ML-HSE06 with spin–orbit coupling gives In0.5625Al0.4375P/Al0.8125Ga0.1875Sb on InP(001) (remark: this method failed a lab check) a barrier height for electrons going from the first layer to the second layer of 0.21 eV.

ML-DFT (r2SCAN) predicts that Ru3Al2Te (P4/nmm) has a ΔEf of -0.47 eV atom⁻¹.

an ML model of a dielectric-dependent hybrid with spin–orbit coupling gives the interface of K0.5Na0.5TaO3 with SrHfO3 on KTa0.25Nb0.75O3(001) (remark: this method failed a lab check) a barrier height for electrons going from the first layer to the second layer of 2.27 eV.

ML-r2SCAN+U and HSE06 gives Li2V3FeSnO8 (I41/amd) an electronic dielectric constant of 5.31.

ML-r2SCAN+rVV10 gives NbSe2/ML BiOI an unrelaxed interfacial cleavage energy of 0.24 J m-2.

ML-hybrid DFT (HSE06) predicts that S on F's site in BiB2O4F (P32) (remark: further charges may be stable) has a (0/−1) charge transition level above the VBM of 2.31 eV.

ML-DFT (r2SCAN) gives amorphous Fe81P15Ta4 (remark: a learned potential made the glass; the modulus is about 15% above a fully relaxed glass's) an elastic modulus of 148 GPa.

ML-DD-RSH-CAM predicts that O vacancy in Sr3IrO6 (P1) (remark: further charges may be stable) has a (0/−1) charge transition level above the VBM of 2.71 eV.

ML-r2SCAN+rVV10 with HSE06 band edges gives the Os(0001)–AlN(11−20) (wurtzite type) interface an n-type barrier height of 3.16 eV.

ML-r2SCAN+rVV10 predicts that the (10-10) facet of Y6RhTe2 (P-62m) has a surface formation energy of 0.89 J m-2.

ML-r2SCAN+rVV10 predicts that PtAu2O5 (P-1) has an estimated VBM–CBM gap of 0.32 eV.

ML-DFT (r2SCAN) predicts that the (101) facet of ScIrC (Imma) has a surface formation energy of 1.88 J m-2.

ML-DFT (r2SCAN) predicts that a neutral Sn vacancy in ScCdSn (I4/mmm) (Sn-rich) has a formation energy E_f of 1.80 eV.

ML-r2SCAN with HSE06 band edges gives Ga replacing Ge in TlAlGeS3 (P2_1/m) (Δμ at the growth limit of lowest defect ΔHf) (remark: further charges may be stable) a formation energy for EF in the middle of the band gap of 0.61 eV.

an ML model of an optimally tuned hybrid with spin-orbit coupling predicts that BiCoO3 (Pbcm) has an estimated VBM–CBM gap of 1.93 eV.

ML-DFT (r2SCAN) predicts that NaAl8Zn5Ga (P6_3mc) has a shear modulus G of 31.4 GPa.

ML-r2SCAN+U predicts that La2CoYO6 (R-3) (at 300 K) has a lattice thermal conductivity without isotope scattering of 2.12 W/(m K).

ML-hybrid DFT (HSE06) gives SrDyAgSe3 (Pnma) (remark: 4f levels left out) an estimated VBM–CBM gap of 2.15 eV.

ML-r2SCAN+rVV10 gives amorphous Al54Ta34Sc12 oxide (remark: a learned potential made the glass) an elastic modulus of 125 GPa.

ML-r2SCAN+rVV10 predicts that Im-3m Fe(110) on Pmmn Cu3Al(001) (remark: this method failed a lab check) has an interfacial work of separation of 3.90 J m-2.

ML-HSE06 with spin–orbit coupling gives the interface of Mg0.3125Cd0.0625Zn0.625O with MgZnO (Mg content 37.5%) on ZnO(0001) (remark: this method failed a lab check) a barrier height for holes going from the first layer to the second layer of 0.09 eV.

ML-r2SCAN+rVV10 predicts that Hf–Si–Zr–Al–O glass (20.5 at.% Hf, 9.7 at.% Si, 2 at.% Zr, 1.3 at.% Al and 66.4 at.% O) (remark: a learned potential made the glass) has a formation energy of -3.46 eV atom⁻¹.

ML-hybrid DFT (HSE06) predicts that amorphous Si51La41Ti8 oxide (remark: a learned potential made the glass) has an estimated Eg including tail states of 5.07 eV.

ML-hybrid DFT (HSE06) gives AgPbCl3 (Cm) an estimated VBM–CBM gap of 3.65 eV.

ML-DFT (r2SCAN) predicts that the (100) facet of MgRh2 (Fd-3m) has an E_vac − EF of 4.32 eV.

ML-DFT (r2SCAN) gives TcCoP2 (P-3m1) a plasma frequency ωp of 4.34 eV.

ML-r2SCAN and HSE06 predicts that KLa6Tl2CN5O13 (P-1) has a total (electronic + ionic) dielectric constant of 17.4.

ML-DFT (r2SCAN) predicts that Ta/Pd site exchange in Ta6Pd7 (R-3m) (charge: 0) has a formation energy of a pair of neighbouring anti-site defects of 0.58 eV.

ML-r2SCAN+rVV10 gives the Re(0001)–TiSi2(010) (C54 structure) interface (remark: this method failed a lab check) an interfacial work of separation of 4.31 J m-2.

ML-HSE06 with spin–orbit coupling predicts that the interface of InGaAs (In content 75%) with Zn0.1875Cd0.8125S0.9375Se0.0625 on ZnTe(001) (remark: this method failed a lab check) has a barrier height for electrons going from the first layer to the second layer of 0.43 eV.

ML-DFT (r2SCAN) gives the interface between crystalline Pb3W and a-ZrO2 (remark: a learned potential made the glass; this method failed a lab check) a metal gate effective work function of 4.08 eV.

ML-DFT (r2SCAN) predicts that CrTaV3Al2C3 (P4mm) has a bulk modulus K of 199 GPa.